These calculated values have been blurred a little, so none is exact.

For Ge migration by the interstitial mechanism in YF3 (Pnma, orthorhombic, charge +4), we find the approximate DFT-r2SCAN upper bound on the 3D migration barrier to be 2.58 eV.
In this work, the upper bound on the 3D migration barrier for S migration by the vacancy mechanism in GeO2 (P3121, α-quartz, on O's site, paired with a vacancy of O, charge 0) (remark: The program warned of excitonic_instability at the lowest form or on the highest hop, so an electronic state may not be the lowest; At the highest saddle the closed shell isn't the lowest electronic state) at the approximate DFT-r2SCAN level is 3.9 eV.
Question: For indium interstitial migration in β-Ga2O3 (q=+3) (remark: In r2SCAN a form with the displaced host atom further from the guest, or the host further rearranged, lies up to 0.2 eV below the lowest compact form), what is the two-dimensional migration barrier ΔEm in the (1 0 0) plane (upper limit) in approximate DFT-r2SCAN? Answer: 1.2 eV.
In approximate DFT-r2SCAN, the two-dimensional migration barrier ΔEm in the (1 0 0) plane (upper limit) associated with diffusion of zirconium-site tin via zirconium vacancies in monoclinic ZrO2 (q=-4) is about 2.65 eV.
Estimated upper bound on the 3D migration barrier for bromine interstitial migration in zircon-type HfSiO4 (q=-1) (remark: In r2SCAN a form with the displaced host atom further from the guest, or the host further rearranged, lies up to 1.1 eV below the lowest compact form) (approximate DFT-r2SCAN): 1.30 eV.
System: antimony interstitial migration in rutile GeO2 (q=+5); functional: approximate DFT-r2SCAN; upper bound on the 3D migration barrier: about 3.6 eV.
Next is manganese interstitial migration in ordered crystalline InGaZnO4 (q=+3, unpaired electrons: 4) (remark: In r2SCAN a form with the displaced host atom further from the guest, or the host further rearranged, lies up to 0.1 eV below the lowest compact form), where approximate DFT-r2SCAN puts the upper bound on the 3D migration barrier at 2.2 eV.
Estimated two-dimensional migration barrier ΔEm in the (1 0 0) plane (upper limit) for beryllium interstitial migration in monoclinic HfO2 (q=+2) (approximate DFT-r2SCAN): 0.53 eV.
The approximate DFT-r2SCAN data give the upper bound on the 3D migration barrier for tin interstitial migration in zircon-type ZrSiO4 (q=0) as 1.79 eV.
In this work, the two-dimensional migration barrier ΔEm in the (0 0 1) plane (upper limit) for Br migration by the interstitial mechanism in InGaZnO4 (P2/m, ordered crystalline, charge +1) at the approximate DFT-r2SCAN level is 1.2 eV.
Question: For F migration by the interstitial mechanism in GeO2 (P3121, α-quartz, charge +1), what is the upper bound on the 3D migration barrier in approximate DFT-r2SCAN? Answer: about 1.0 eV.
When C migration by the interstitial mechanism in Ti (P63/mmc, hcp) is treated with approximate DFT-r2SCAN, the upper bound on the 3D migration barrier is about 1.65 eV.
The approximate DFT-r2SCAN prediction for the upper bound on the 3D migration barrier of cobalt interstitial migration in corundum Al2O3 (q=+3) (remark: At the highest saddle the closed shell isn't the lowest electronic state; If the spin changes on the way, to 4 unpaired electrons, the barrier in r2SCAN in the smaller cell could be as low as 4.15 eV; If the spin changes on the way, to 2 unpaired electrons, the barrier in r2SCAN could be as low as 3.87 eV; If the spin changes on the way, to 2 unpaired electrons, the barrier in HSE06 could be as low as 3.60 eV) is 5.1 eV.
The entry for copper interstitial migration in polar orthorhombic HfO2 (q=+1) records the approximate DFT-r2SCAN two-dimensional migration barrier ΔEm in the (0 1 0) plane (upper limit) as 1.8 eV.
When Hf migration by the interstitial mechanism in ZrSiO4 (I41/amd, zircon-type, charge +2) (remark: In r2SCAN a form with the displaced host atom further from the guest, or the host further rearranged, lies up to 0.1 eV below the lowest compact form) is treated with approximate DFT-r2SCAN, the upper bound on the 3D migration barrier is about 1.6 eV.
Property: upper bound on the 3D migration barrier; system: Ca migration by the interstitial mechanism in LaAlO3 (R-3c, rhombohedral, charge +2); approximate DFT-r2SCAN value: about 1.39 eV.
For chlorine interstitial migration in rutile SnO2 (q=+1), the upper bound on the 3D migration barrier expected from approximate DFT-r2SCAN is 1.43 eV.
